compound & space group & case & functional & remark & result \\
\hline
Th4AlTlBi4AsAu2 & P-4m2 & (112) surface & ML-r2SCAN+rVV10 & - & specific surface energy 1.01 J/m^2 \\
Pb(001) on La2SiO5(−101) (X1 oxyorthosilicate structure) & - & - & ML-r2SCAN+rVV10 & this method failed a lab check & W_sep 0.45 J/m^2 \\
Tl (0001) on BiOCl (001) & - & - & ML-r2SCAN+rVV10 with HSE06 band edges & - & Schottky barrier height for electrons -0.22 eV \\
single-layer ZrS3 supported on Os (10-10) & - & - & ML-r2SCAN+rVV10 with HSE06 band edges & this method failed a lab check & Schottky barrier height for electrons 0.19 eV \\
Ga2NiTa & Cmcm & - & ML-r²SCAN & - & resistivity ρ at 300 K 29.5 μΩ-cm \\
amorphous Nb0.81La0.1Sn0.09O2.355 & - & - & ML-r2SCAN+rVV10 & a learned potential made the glass & mass per unit volume 4.67 g cm⁻³ \\
amorphous In0.16Ge0.5Se0.09S0.25 & - & - & ML-r2SCAN+rVV10 & a learned potential made the glass & modulus of elasticity 52.4 GPa \\
cubic AlKO2 & - & - & ML-G0W0 with spin-orbit coupling & - & estimated energy band gap 6.65 eV \\
GaTi4Ge & P-6 & - & ML-r²SCAN & - & shear modulus G 81 GPa \\
bilayer Ta2AgF12 & - & - & ML-r2SCAN+rVV10 & this method failed a lab check & work of separation W_sep 0.259 J/m^2 \\
single-layer WSi2N4 supported on Ag (100) & - & - & ML-r2SCAN+rVV10 with HSE06 band edges & this method failed a lab check & Schottky barrier height for electrons 0.61 eV \\
interface of Ge0.28125Si0.71875 with Sn0.09375Si0.90625 on a (001) Ge substrate & - & - & ML-HSE06+SOC & this method failed a lab check & CBO (Si0.90625Sn0.09375 − Si0.71875Ge0.28125) -0.02 eV \\
amorphous Co0.26Se0.74 & - & - & ML-r2SCAN+rVV10 & a learned potential made the glass & mass per unit volume 4.89 g cm⁻³ \\
KLiZn2As2S6 & I222 & temperature: 300 & ML-r²SCAN & - & r2SCAN-BTE orientationally averaged lattice thermal conductivity at 300 K in the isotopically pure limit 0.94 W/m·K \\
ZnCaTe2 & I-42d & Zn antisite on the Ca site, growth conditions giving the lowest defect formation energy & ML-r2SCAN+rVV10 with HSE06 band edges & further charges may be stable & formation energy with the Fermi level at midgap 0.33 eV \\
Pd5V5O4 & P-43m & - & ML-r2SCAN+rVV10 & - & ΔHf -1.21 eV per atom \\
ZnBaF4 & Cmc21 & O-on-F substitution & ML-r2SCAN with HSE06 band edges & further charges may be stable & trap level Et − Ev (+/0) 0.95 eV \\
amorphous SiZrBOxNy (Si:Zr:B = 72:16:12, O:N = 88:12) & - & - & ML-r2SCAN+rVV10 & a learned potential made the glass & per-atom formation energy -2.74 eV per atom \\
NaKSb2O6(10-14) & R-3 & from the bulk band edges & ML-HSE06 & - & ionisation energy 8.08 eV \\
K2MgCl4 & I4/mmm & - & ML-r2SCAN+U and HSE06 & - & static dielectric constant κ 8.0 \\
BaPbZr2O6 & R3 & - & ML-r²SCAN & - & estimated energy band gap 3.85 eV \\
amorphous Al0.77Ta0.2Si0.03O1.715 & - & - & ML-r²SCAN & a learned potential made the glass & estimated band gap Eg including band-tail states 3.94 eV \\
Sn0.83Zr0.17 glass (ρ = 2.439 g/cm³) & - & - & ML-r2SCAN+rVV10 & a learned potential made the glass & per-atom formation energy 0.05 eV per atom \\
Zn2Ag2Ca3As4 & P-3m1 & Li-on-Zn substitution & ML-r2SCAN with HSE06 band edges & further charges may be stable & acceptor ionization energy (0/-) 0.01 eV \\
Bi2Ba3 & R-3c & - & ML-r2SCAN+rVV10 & - & B0 21.6 GPa \\
Sr8V6O19 & C2 & - & ML-r2SCAN+U and HSE06 & - & static dielectric constant κ 28.4 \\
Sn2AgPt(0001) & R3m & - & ML-r²SCAN & - & specific surface energy 0.68 J/m^2 \\
Fr3Tl3Cd2S5 & P-62m & - & ML-r2SCAN+rVV10 & - & shear modulus G 9.1 GPa \\
NiZnNa2O4 & P2/m & - & ML-r²SCAN & - & ΔHf -1.43 eV per atom \\
P63/mmc Co(0001) on P2/c ScNbO4(110) & - & - & ML-r2SCAN+rVV10 & this method failed a lab check & W_sep 1.21 J/m^2 \\
MgAl12 & Fm-3c & - & ML-r²SCAN & - & ΔHf 0.06 eV per atom \\
single-layer ZrS3 supported on Ag (100) & - & - & ML-r2SCAN+rVV10 with HSE06 band edges & this method failed a lab check & Schottky barrier height for electrons 0.09 eV \\